These calculated values have been blurred a little, so none is exact.

For Sc replacing Ga at the interface between InAs and the GaSb(001) substrate (1.33 x 10^14 cm^-2), the approximate r²SCAN segregation energy (from the interior of GaSb) is about -0.13 eV.
[approximate r²SCAN+rVV10 with HSE06 band edges] The valence offset (film less substrate) for P63/mmc InGaO3(0001) on Fdd2 Sr3P4(100) is -2.9 eV.
The short answer is that the approximate r²SCAN transition level above valence band (+3/0) for F on O's site next to N on O's site in monoclinic HfO2 (P21/c) is 1.08 eV.
System: a WSe₂/Cu₂WS₄ heterobilayer (remark: this method failed a lab check: barrier for holes); functional: approximate r²SCAN+rVV10 with HSE06 band edges; hole barrier from the lower sheet into the upper: about -0.64 eV.
Estimated migration barrier (within the (0 0 1) plane) for migration of the fluorine interstitial in hexagonal La₂O₃ (charge state -1) (approximate r²SCAN): 1.1 eV.
The binding energy (positive if they attract) (between neutral defects) for the vacancy-tin pair (Vac_Zn–Sn_In) in InGaZnO₄ (#10, alloy with ordered site occupancy) (remark: Sn_In–v_Zn can rearrange into a lower defect; the host may rearrange around v_Zn(0)), according to approximate HSE, is 2.9 eV.
For La on Hf's site next to Y on Zr's site in HfZrO4 (Pc, an ordered alloy) (remark: the host may rearrange around La_Hf–Y_Zr(+1)), the transition level below conduction band (+1/0) expected from approximate HSE is 4.5 eV.
Method: approximate r²SCAN+rVV10 with HSE06 band edges; property: hole barrier from the lower sheet into the upper; structure: a MoSeS/ZrSeS heterobilayer (remark: this method failed a lab check: barrier for holes); value: -0.2 eV.
Approximate r²SCAN+rVV10 with HSE06 band edges puts the hole barrier from the lower sheet into the upper for SnS on ZrNI (remark: this method failed a lab check: barrier for holes) at about -0.7 eV.
For a system consisting of BiOBr on WSi2N4 (remark: this method failed a lab check: barrier for holes), the approximate r²SCAN+rVV10 with HSE06 band edges hole barrier from the lower sheet into the upper is 2.24 eV.
Modelling La on Zr's site next to Ti on Hf's site in HfZrO4 (Pc, an ordered alloy) with approximate HSE, one finds that the transition level below conduction band (-1/-2) is 1.8 eV.
Next is the strontium-nitrogen pair (Sr_La–N_O) in rhombohedral LaAlO₃ (#167) (remark: the host may rearrange around N_O–Sr_La(+1)), where approximate HSE puts the metastable transition level below conduction band (+1/0) at about 3.95 eV.
Based on approximate r²SCAN+rVV10 with HSE06 band edges, the conduction offset (film less substrate) for a film of cubic ZnSe(110) on cubic Ag₂O(110) is estimated at about 1.46 eV.
The table lists the approximate PBE0 metastable transition level above valence band (-1/-2) for the vacancy-yttrium pair (Vac_O–Y_La) in A-type La₂O₃ as about 5.5 eV.
Modelling vanadium in iridium at 850 K with approximate r²SCAN, one finds that the free energy of segregation to grain boundaries is about 0.0 eV.
The approximate HSE06+SOC data give the electron barrier from the first layer into the second for a Zn₀.₁₂₅Cd₀.₁₈₇₅Mg₀.₆₈₇₅Se/AlP₁₋ₓSbₓ (x = 0.5625) heterostructure, pseudomorphic on InP(110) (remark: this method failed a lab check: barrier for electrons) as 0.3 eV.
Approximate r²SCAN puts the transition level above valence band (+3/0) for the lanthanum-carbon pair (La_Zr–C_O) in monoclinic ZrO₂ (#14) at 2.43 eV.
